Surrogate-model predictions

Calculations on interstitial P diffusion in CdTe [F-43m] (zinc-blende, charge -1) with ML-estimated r2SCAN yield a migration barrier of 0.68 eV. Calculations on Sc substituting Si and migrating via a Si vacancy carrying total charge +1 in Si (diamond-cubic) with ML-r2SCAN yield a migration barrier of 1.83 eV. Calculations on Pd migration by the interstitial mechanism in BN [F-43m] (zinc-blende, charge +2) with ML-estimated HSE06 yield a long-range migration barrier of 1.54 eV. With surrogate r2SCAN, we obtain for the Ga interstitial in the -1 charge state in WS2 [P63/mmc] (bulk 2H) an activation energy for migration of 1.18 eV. Calculations on the interstitial In atom [+1] in wurtzite ZnO with ML-estimated r2SCAN yield a migration energy of 0.67 eV. With surrogate HSE06, we obtain for W interstitial [+2] in Ge [Fd-3m] (diamond-cubic) a migration barrier of 1.15 eV. With estimated HSE06, we obtain for H on interstitial sites [-1] in zinc-blende BAs a kinetic barrier to long-range diffusion of 1.09 eV. With ML-predicted r2SCAN, we obtain for Cu atom at an interstitial site [0] in monoclinic HfO2 a migration energy of 1.92 eV.